Estimates, from a fitted model

# ML-estimated band gap [electron volts]; ML-estimated atomic volume Ω [Å³]; ML-estimated melting point [K]; ML-estimated Young's modulus [GPa]
NaPb5.98Ba0.02BrO7: 2.64 20.3 1000 42.2
Ag2TiK2S4: 2.29 24.6 1200 37.2
Bi4CCl6O: 2.12 26.1 570 25.3
SnSe0.67S0.3I0.0225Cl0.0075: 0.95 26.4 990 43.8
InN0.02P0.98O3 (Pnma): 4.03 14.28 1100 58
O4Sr3: 3.81 16.31 1800 111
MgRb2P4O10: 6.70 14.58 1000 67
Na0.98K0.02PrO4: 3.49 13.88 1100 70
Na2.4K0.6Ca3InP4: 1.82 24.9 1300 59
N0.95O0.05: 6.36 17.24 96 5.00
LaIn3V3Rh3O18: 1.78 12.54 1500 126
ZnNa2Te2: 2.54 29.2 1000 26.5
V0.3Fe3P0.7O7: 2.32 11.57 1500 137
SrReH9 (P63/mmc): 3.72 9.66 670 45.1
Cs2NaGa0.9Fe0.1I6: 1.90 43.3 660 14.2
Sb2Fe4I3: 1.13 24.8 990 37.8
Na4Ge4RuO12: 2.29 13.04 1200 74
Sm9La10S27: 2.18 24.0 2000 87
DyMn0.06Zn0.94AsO: 1.56 17.22 1800 107
TlNaGeS4: 2.45 25.2 770 25.6
GeO6Se1.8W0.2: 4.38 14.02 920 67
Al0.9Fe0.1HO2: 3.97 7.88 1300 223
La0.6Y0.4H3: 2.19 10.62 1300 110
HgLiAsSe4: 1.65 25.2 770 33.5